ML estimates (not first-principles results).

the SiGe (Ge fraction 0.03125)–SiGe (Ge fraction 0.625) heterointerface on Si0.28125Ge0.71875(001) was studied in ML-HSE06+SOC (remark: this method failed a lab check), where its conduction-band edge of Si0.375Ge0.625 above that of Si0.96875Ge0.03125 equals 0.55 eV.
Within ML-HSE06+SOC, the Al0.875Ga0.125As0.9375Sb0.0625–GaAsSb (Sb fraction 0.375) heterointerface on GaAs(110) (remark: this method failed a lab check) is found to have a conduction-band edge of GaAs0.625Sb0.375 above that of Al0.875Ga0.125As0.9375Sb0.0625 of 0.02 eV.
Within ML-HSE06+SOC, the ZnMgTe (Zn fraction 0.8125)–Zn0.5625Mg0.4375S0.4375Te0.5625 heterointerface on ZnS(001) (remark: this method failed a lab check) is found to have a conduction-band edge of Zn0.5625Mg0.4375S0.4375Te0.5625 above that of Zn0.8125Mg0.1875Te of -0.10 eV.
Within ML-HSE06+SOC, the SiGe (Ge fraction 0.59375)–SiGe (Ge fraction 0.28125) heterointerface on Si0.8125Ge0.1875(001) (remark: this method failed a lab check) is found to have a conduction-band edge of Si0.71875Ge0.28125 above that of Si0.40625Ge0.59375 of -0.13 eV.
the CdMgS (Cd fraction 0.9375)–gallium phosphide heterointerface on GaAs0.375P0.625(110) was studied in ML-HSE06+SOC (remark: this method failed a lab check), where its conduction-band edge of GaP above that of Cd0.9375Mg0.0625S equals 0.82 eV.
Al0.75Ga0.25P/Al0.5Ga0.5As on GaAs(001) was studied in ML-HSE06+SOC (remark: this method failed a lab check), where its conduction-band edge of Al0.5Ga0.5As above that of Al0.75Ga0.25P equals 0.58 eV.
Within ML-HSE06+SOC, Al0.625Ga0.375N/In0.0625Ga0.9375N on Al0.1875Ga0.8125N(0001) (remark: this method failed a lab check) is found to have a conduction-band edge of In0.0625Ga0.9375N above that of Al0.625Ga0.375N of -0.94 eV.
the MgZnO (Mg fraction 0.3125)–InAlN (In fraction 0.25) heterointerface on In0.25Ga0.75N(0001) was studied in ML-HSE06+SOC (remark: this method failed a lab check), where its conduction-band edge of In0.25Al0.75N above that of Mg0.3125Zn0.6875O equals 0.05 eV.
the AlGaAs (Al fraction 0.125)–Hg0.5Zn0.5S0.3125Se0.6875 heterointerface on GaSb(001) was studied in ML-HSE06+SOC (remark: this method failed a lab check), where its conduction-band edge of Hg0.5Zn0.5S0.3125Se0.6875 above that of Al0.125Ga0.875As equals -0.35 eV.
the GaAsP (P fraction 0.8125)–In0.25Ga0.75As0.25P0.75 heterointerface on GaAs(001) was studied in ML-HSE06+SOC (remark: this method failed a lab check), where its conduction-band edge of In0.25Ga0.75As0.25P0.75 above that of GaAs0.1875P0.8125 equals 0.08 eV.
Within ML-HSE06+SOC, the SiGe (Ge fraction 0.4375)–SiGe (Ge fraction 0.53125) heterointerface on Ge(110) (remark: this method failed a lab check) is found to have a conduction-band edge of Si0.46875Ge0.53125 above that of Si0.5625Ge0.4375 of 0.05 eV.
the SiGe (Ge fraction 0.46875)–magnesium sulfide heterointerface on In0.5Al0.5As(001) was studied in ML-HSE06+SOC (remark: this method failed a lab check), where its conduction-band edge of MgS above that of Si0.53125Ge0.46875 equals 0.86 eV.
the InAlAs (In fraction 0.4375)–GaAsSb (Sb fraction 0.5) heterointerface on InAs0.6875P0.3125(001) was studied in ML-HSE06+SOC (remark: this method failed a lab check), where its conduction-band edge of GaAs0.5Sb0.5 above that of In0.4375Al0.5625As equals -0.18 eV.
Within ML-HSE06+SOC, the Zn0.5625Mg0.4375S0.8125Se0.1875–ZnSeTe (Te fraction 0.5) heterointerface on InP(001) (remark: this method failed a lab check) is found to have a conduction-band edge of ZnSe0.5Te0.5 above that of Zn0.5625Mg0.4375S0.8125Se0.1875 of 0.08 eV.
InAs0.875Sb0.125/In0.1875Al0.5Ga0.3125As0.25Sb0.75 on ZnTe(001) was studied in ML-HSE06+SOC (remark: this method failed a lab check), where its conduction-band edge of In0.1875Al0.5Ga0.3125As0.25Sb0.75 above that of InAs0.875Sb0.125 equals 1.13 eV.
Within ML-HSE06+SOC, the InGaAs (In fraction 0.125)–Zn0.75Cd0.25S0.8125Te0.1875 heterointerface on InP(001) (remark: this method failed a lab check) is found to have a conduction-band edge of Zn0.75Cd0.25S0.8125Te0.1875 above that of In0.125Ga0.875As of 0.39 eV.
Within ML-HSE06+SOC, the zinc selenide–AlGaAs (Al fraction 0.5625) heterointerface on GaAs(001) (remark: this method failed a lab check) is found to have a conduction-band edge of Al0.5625Ga0.4375As above that of ZnSe of 0.34 eV.
the In0.625Ga0.375As0.8125P0.1875–AlAsSb (Sb fraction 0.4375) heterointerface on GaP(001) was studied in ML-HSE06+SOC (remark: this method failed a lab check), where its conduction-band edge of AlAs0.5625Sb0.4375 above that of In0.625Ga0.375As0.8125P0.1875 equals 0.02 eV.
Within ML-HSE06+SOC, the AlGaN (Al fraction 0.8125)–InAlN (In fraction 0.0625) heterointerface on Al0.1875Ga0.8125N(0001) (remark: this method failed a lab check) is found to have a conduction-band edge of In0.0625Al0.9375N above that of Al0.8125Ga0.1875N of -0.06 eV.
the SiSn (Sn fraction 0.03125)–germanium heterointerface on Si0.75Ge0.25(110) was studied in ML-HSE06+SOC (remark: this method failed a lab check), where its conduction-band edge of Ge above that of Si0.96875Sn0.03125 equals 0.28 eV.
Within ML-HSE06+SOC, GaSb/InAs0.4375P0.5625 on InAs(110) (remark: this method failed a lab check) is found to have a conduction-band edge of InAs0.4375P0.5625 above that of GaSb of -0.79 eV.
Within ML-HSE06+SOC, the InGaAs (In fraction 0.0625)–InGaAs (In fraction 0.1875) heterointerface on GaSb(110) (remark: this method failed a lab check) is found to have a conduction-band edge of In0.1875Ga0.8125As above that of In0.0625Ga0.9375As of -0.01 eV.
In0.125Al0.125Ga0.75Sb/Hg0.5Zn0.25Mg0.25Se on CdS0.3125Te0.6875(001) was studied in ML-HSE06+SOC (remark: this method failed a lab check), where its conduction-band edge of Hg0.5Zn0.25Mg0.25Se above that of In0.125Al0.125Ga0.75Sb equals -0.72 eV.
the HgCdTe (Hg fraction 0.25)–CdSeTe (Te fraction 0.4375) heterointerface on CdTe(110) was studied in ML-HSE06+SOC (remark: this method failed a lab check), where its conduction-band edge of CdSe0.5625Te0.4375 above that of Hg0.25Cd0.75Te equals -0.21 eV.